# Machine-learning estimates for possibly hypothetical materials (not first-principles results)

crystal; space group; case; functional; remark; result
Mg2Pt3O8; P4332; -; ML-r2SCAN; -; hole mass 5.3 m_e
Cd(0001) on YTaO4(010) (M′-fergusonite structure); -; -; ML-r2SCAN+rVV10 with HSE06 band edges; -; electron barrier 0.96 eV
R32 Ni3Se2(10-11) on Fd-3m La2Hf2O7(110); -; -; ML-r2SCAN+rVV10; this method failed a lab check; work of separation 0.61 J/m²
La3Ga5MnO14; P21; -; ML-r2SCAN+rVV10; -; predicted band gap 2.32 eV
interface between Cr (110) and Pt-terminated delafossite-structured PtCoO₂ (0001); -; -; ML-r2SCAN+rVV10; this method failed a lab check; work of separation 5.97 J/m²
Cs2SbBrCl5; P4/mmm; (112) surface; ML-r2SCAN; -; surface energy 0.09 J/m2
MgCd₄HAuSe₇; P3m1, #156; -; ML-r2SCAN+rVV10; -; shear modulus 10.1 GPa
Nb3Pt on InGaAs2(001); -; -; ML-r2SCAN with HSE06 band edges; this method failed a lab check; electron barrier -0.05 eV
C₂H₉N₄KO₃S; P-1, #2; -; ML-r2SCAN and r2SCAN+rVV10; -; electronic permittivity 2.62
Al₃Ti₅; Cmmm, #65; -; ML-r2SCAN; -; shear modulus 61 GPa
Au (111)/GaF₃ (0001) interface; -; -; ML-r2SCAN+rVV10 with HSE06 band edges; this method failed a lab check; electron barrier 2.10 eV
Zr; P63/mmc; dilute Mn solute; ML-r2SCAN; -; heat of solution from its element 0.36 eV
amorphous 27.4Li₂O·43.3GeO₂·29.3ZrO₂; -; -; ML-r2SCAN+rVV10; a learned potential made the glass; formation energy -2.48 eV/atom
iron trialuminide; P6₃/mmc, #194; (10-10) face; ML-r2SCAN; -; adsorption energy of H by r2SCAN -0.37 eV
MoPb₂S₅; C2/m, #12; -; ML-r2SCAN; -; hole mass 1.14 m_e
monolayer MoS2 on TiN(110); -; -; ML-r2SCAN+rVV10 with HSE06 band edges; this method failed a lab check; electron barrier 0.33 eV
monolayer PtTe2 on Au(100); -; -; ML-r2SCAN+rVV10; -; unrelaxed work of separation 1.06 J/m²
amorphous As64Al36 oxynitride with 5% N; -; -; ML-r2SCAN; a learned potential made the glass; predicted gap with tail states 3.23 eV
Ge₄As₂Te₇ (0001)/ZnO (0001)A interface; -; -; ML-r2SCAN+rVV10 with HSE06 band edges; -; valence offset (film less substrate) 2.21 eV
AgIr₂Ca₈; Cm, #8; -; ML-r2SCAN; -; shear modulus 13.4 GPa
Cu₃Ga₄TlC₈N₂; Pmma, #51; -; ML-r2SCAN; -; shear modulus 50 GPa
amorphous Hf53Ti29Ta18 oxide; -; -; ML-r2SCAN+rVV10; a learned potential made the glass; formation energy -3.47 eV/atom
amorphous 39.3P₂O₅·24.6B₂O₃·36.1SiO₂; -; -; ML-r2SCAN+rVV10; a learned potential made the glass; density 2.33 g/cm³
Si3As2P4Se3; P-1; -; ML-r2SCAN+rVV10; -; bulk modulus 22.2 GPa
a-Al₀.₉Hf₀.₁O₁.₁₄₇N₀.₂₆₉; -; -; ML-r2SCAN; a learned potential made the glass; static dielectric constant 10.1
LiI; F-43m; (110) surface; ML-r2SCAN+rVV10; -; surface energy 0.25 J/m2
amorphous Hf₀.₇Pr₀.₃O₁.₈₅ on GaN; -; -; ML-r2SCAN with hybrid band edges; "a learned potential made the glass; this method failed a lab check; 4f levels left out"; electron barrier 1.80 eV
Sc₂TaCsO₆; Pmn2₁, #31; -; ML-HSE06; -; predicted band gap 5.24 eV
V₆SrBa₂O₁₈; C2/m, #12; O vacancy diffusion, ion charge: -2, path: the easiest; ML-r2SCAN on a learned potential's paths; -; migration barrier 0.60 eV
Rb₂IF; P4/nmm, #129; -; ML-r2SCAN+rVV10; -; formation energy -2.32 eV/atom
V2RuIrAu2; Cm; -; ML-PBEsol; -; bulk modulus 228 GPa
Sr₄Li₄FeGe₆Pd₄Ru; P-4m2, #115; -; ML-HSE06; -; predicted band gap 0.00 eV